Estimates for ideal, clean interfaces

crystal, theory, remark, work of separation [J/m²]
AgCuS(110)/NaCl(100) stack, ML-r2SCAN+rVV10, -, 0.45
Ba3MgNb2O9(11-20)/Sr2SnS4(100) stack, ML-r2SCAN+rVV10, -, 0.91
P63/mmc VP(10-10) on F-43m GaSb(110), ML-r2SCAN+rVV10, this method failed a lab check: work of separation, 1.3
LaZn(110)/WSi2(101) stack, ML-r2SCAN+rVV10, -, 2.87
I41/a SrMoO4(001) on Immm Rb2PtS2(001), ML-r2SCAN+rVV10, -, 0.43
GaAs(100)/Ba3In2O6(001) stack, ML-r2SCAN+rVV10, -, 1.02
Ni3Se2(10-11)/InP(110) stack, ML-r2SCAN+rVV10, this method failed a lab check: work of separation, 0.85
HfS2(0001)/ZrS3(001) stack, ML-r2SCAN+rVV10, -, 0.26